Surrogate-model predictions for possibly hypothetical materials (not calculations)

Within ML-r²SCAN, Fe4Ag3Ir9 (No. 224) is found to have an E(lowest non-FM order) − E(FM) of -42 meV per magnetic atom.

Within ML-r²SCAN, Sc2BiO2 (No. 139) is found to have a predicted Eg (with SOC) of 0.00 eV.

Within ML-r²SCAN+U, Fe2InP3O12 (No. 26) is found to have a phonon band center of 484 cm⁻¹.

Within ML-r²SCAN, CeB2V (No. 166) is found to have an interband ε2 at 0.75 eV of 47.8.

Within ML-r²SCAN+rVV10, CaYIn2Bi4 (Pm) is found to have a crystal binding energy relative to isolated atoms of 3.27 eV atom⁻¹.

Cu4Zn3 (No. 148) was studied in ML-r²SCAN, where its max. atomic moment equals 0.197 μ_B.

Within ML-r²SCAN, Zr3FeAg2 (Cmmm) is found to have a root-mean-square Fermi velocity of 3.22 ×10⁵ m/s.

Within ML-r²SCAN, YHfReS (P-3m1) is found to have an interband ε2 at 5 eV of 9.1.

Sr2ZnSb2 (No. 72) was studied in ML-r²SCAN+rVV10, where its vibrational free energy at 200 K equals -16.1 meV per atom.

Within ML-r²SCAN, Mg2AlIn3S8 (No. 166) is found to have a linear pressure coefficient of Eg of 52 meV/GPa.

W2Au8Sn (No. 71) was studied in ML-r²SCAN, where its absorptive part ε2 of the complex permittivity for 633 nm light equals 23.5.

LiTi2NiCu2Al3 (Amm2) was studied in ML-r²SCAN, where its plasma frequency along the direction where it is highest equals 3.51 eV.

Ba5SrS6 (C2/m) was studied in ML-r²SCAN+rVV10, where its vibrational free energy at 1000 K equals -446 meV per atom.

Na3Ta3Si2O13 (No. 189) was studied in ML-r²SCAN, where its stiffness matrix element C33 equals 271 GPa.

PtGeTe (P21/c) was studied in ML-r²SCAN, where its stiffness matrix element C33 equals 208 GPa.

Within ML-r²SCAN, LiSrNpO5 (Cm) is found to have a zero-point energy correction of 59.5 meV per atom.